| formula | symmetry | method | bulk resistivity at room temperature [μΩ·cm] |
|---|---|---|---|
| VNi3Rh | Cm | ML-r2SCAN | 30.0 |
| Ce₄Os₇ | P3̄m1 | ML-r2SCAN | 170 |
| NiZr₂N₂ | I4/mmm | ML-r2SCAN | 22.5 |
| ZrBi | P2₁3 | ML-r2SCAN | 25.7 |
| CrRuPt₂ | P4/mmm | ML-PBEsol | 12.3 |
| Y₁₀SiTe₂Se₇ | P1̄ | ML-PBEsol | 34.6 |
| TaW₃Mo₈ | Cmmm | ML-r2SCAN | 5.4 |
| Ta₁₄Nb₈Zn₃Au₄ | P2₁/c | ML-r2SCAN | 92 |
| La₂WNi₈ | P4/mmm | ML-r2SCAN | 40.1 |
| Zn₂Ga₃Sn | Fm3̄m | ML-r2SCAN | 10.4 |
| Zr₂Zn₁₂N₃ | P3̄m1 | ML-PBEsol | 18.0 |
| Th₆PdBi₄ | Cmcm | ML-r2SCAN | 100 |